Machine-learning estimates, not calculations

Within ML-estimated r²SCAN+rVV10, the ZrS (001) (P4/nmm)/GaP (110) (F4̄3m) interface (remark: this method failed a lab check: work of separation) is found to have an ideal work of separation of 0.41 J/m².
Within ML-estimated r²SCAN+rVV10, R3m KNO3(11-20) on I-42d ZnCN2(110) is found to have an ideal work of separation of 0.38 J/m².
the Pt₂Te₃ (0001) (R3̄m)/NiS (022̄1) (R3m) interface was studied in ML-estimated r²SCAN+rVV10, where its ideal work of separation equals 0.63 J/m².
the K₂SO₄ (100) (Pnma)/AlGaN₂ (100) (Pmc2₁) [wurtzite (11-20)] interface was studied in ML-estimated r²SCAN+rVV10, where its ideal work of separation equals 0.67 J/m².
Within ML-estimated r²SCAN+rVV10, the TmIn₃ (111) (Pm3̄m)/InSe (0001) (P6₃/mmc) interface (remark: this method failed a lab check: work of separation) is found to have an ideal work of separation of 0.45 J/m².
the V₃S (110) (I4̄2m)/AlP (110) (F4̄3m) interface was studied in ML-estimated r²SCAN+rVV10 (remark: this method failed a lab check: work of separation), where its ideal work of separation equals 1.7 J/m².
Within ML-estimated r²SCAN+rVV10, P-31m Ta2N(0001) on F-43m CdTe(111)B (remark: this method failed a lab check: work of separation) is found to have an ideal work of separation of 2.63 J/m².
the Mg (101̄1) (P6₃/mmc)/WC (101̄1) (P6̄m2) interface was studied in ML-estimated r²SCAN+rVV10, where its ideal work of separation equals 2.52 J/m².
the LaB₆ (111) (Pm3̄m)/Ba₂PbO₄ (001) (I4/mmm) interface was studied in ML-estimated r²SCAN+rVV10 (remark: this method failed a lab check: work of separation), where its ideal work of separation equals 1.2 J/m².
the K₂SnCl₆ (110) (Fm3̄m)/Sr₃SiO (100) (Pnma) interface was studied in ML-estimated r²SCAN+rVV10, where its ideal work of separation equals 1.36 J/m².
the Co (101̄0) (P6₃/mmc)/SmSF (001) (P4/nmm) interface was studied in ML-estimated r²SCAN+rVV10 (remark: this method failed a lab check: work of separation), where its ideal work of separation equals 1.81 J/m².
the CuSe₂ (010) (Pnnm)/Tm₂O₂S (011̄1) (P3̄m1) interface was studied in ML-estimated r²SCAN+rVV10 (remark: this method failed a lab check: work of separation), where its ideal work of separation equals 0.46 J/m².
the CrSb (0001) (P6₃/mmc)/Nb₃Ge (111) (Pm3̄n) interface was studied in ML-estimated r²SCAN+rVV10, where its ideal work of separation equals 3.1 J/m².
Within ML-estimated r²SCAN+rVV10, the Ti₂O (101̄0) (P3̄m1)/V₂AlC (0001) (P6₃/mmc) interface is found to have an ideal work of separation of 5.32 J/m².
R-3m PtCoO2(0001) on P63mc GaN(10-10) was studied in ML-estimated r²SCAN+rVV10 (remark: this method failed a lab check: work of separation), where its ideal work of separation equals 3.65 J/m².
the LaBi (100) (Fm3̄m)/Ag₂O (110) (Pn3̄m) interface was studied in ML-estimated r²SCAN+rVV10 (remark: this method failed a lab check: work of separation), where its ideal work of separation equals 1.77 J/m².
the NiAs (101̄0) (P6₃/mmc)/RbLuSe₂ (101̄4) (R3̄m) interface was studied in ML-estimated r²SCAN+rVV10 (remark: this method failed a lab check: work of separation), where its ideal work of separation equals 0.51 J/m².
Pnma MoO3(100) on P42/nmc ZrO2(100) was studied in ML-estimated r²SCAN+rVV10, where its ideal work of separation equals 0.62 J/m².
Within ML-estimated r²SCAN+rVV10, the Ni (111)/molybdenum disilicide-type WSi₂ (110) interface (remark: this method has passed no lab check, and failed one on pairs that react) is found to have an ideal work of separation of 4.5 J/m².
the TaIr₃ (110) (Pm3̄m)/ZrB₁₂ (110) (Fm3̄m) interface was studied in ML-estimated r²SCAN+rVV10, where its ideal work of separation equals 5.29 J/m².
the TiB (101) (Pnma)/Ti₂AlN (0001) (P6₃/mmc) interface was studied in ML-estimated r²SCAN+rVV10, where its ideal work of separation equals 4.77 J/m².
Within ML-estimated r²SCAN+rVV10, the TbZn (111) (Pm3̄m)/Hf₃Te₂ (001) (I4/mmm) interface is found to have an ideal work of separation of 1.42 J/m².
Within ML-estimated r²SCAN+rVV10, the PtSi (101) (Pnma)/MnAl (001) (P4/mmm) interface is found to have an ideal work of separation of 3.4 J/m².
Within ML-estimated r²SCAN+rVV10, R-3m Bi2Te3(0001) on P63mc CdBr2(0001) [4H polytype] is found to have an ideal work of separation of 0.18 J/m².
the AlSb (110) (F4̄3m)/La₂Zr₂O₇ (110) (Fd3̄m) interface was studied in ML-estimated r²SCAN+rVV10, where its ideal work of separation equals 0.85 J/m².
Within ML-estimated r²SCAN+rVV10, the CoAl (110)/Al₂O₃ (100) (β-gallia type) interface (remark: this method failed a lab check: a work of adhesion's change between two substrates) is found to have an ideal work of separation of 0.5 J/m².
the Cu (110) (Fm3̄m)/V (110) (Im3̄m) interface was studied in ML-estimated r²SCAN+rVV10, where its ideal work of separation equals 3.98 J/m².
the Dy (101̄0) (P6₃/mmc)/ThS₂ (001) (Pnma) interface was studied in ML-estimated r²SCAN+rVV10 (remark: this method failed a lab check: work of separation), where its ideal work of separation equals 1.85 J/m².
the Co (0001) (P6₃/mmc)/Ti₂AlN (0001) (P6₃/mmc) interface was studied in ML-estimated r²SCAN+rVV10, where its ideal work of separation equals 5.23 J/m².
Within ML-estimated r²SCAN+rVV10, the TiAl (001) (P4/mmm)/IrP₃ (100) (Im3̄) interface (remark: this method failed a lab check: work of separation) is found to have an ideal work of separation of 4.91 J/m².
P4/mmm FePt(100) on I-43d Bi4Ge3O12(110) was studied in ML-estimated r²SCAN+rVV10 (remark: this method failed a lab check: work of separation), where its ideal work of separation equals 1.59 J/m².
the Nb₂Se (100) (C2/m)/ZnV₂O₆ (101̄) (C2/m) interface was studied in ML-estimated r²SCAN+rVV10 (remark: this method failed a lab check: work of separation), where its ideal work of separation equals 2.35 J/m².